ML-r²SCAN+rVV10 with HSE06 band edges gives cubic HfRu(110) on zinc-blende AlSb(110) (remark: this method failed a lab check) a Schottky barrier height for electrons of 0.81 eV.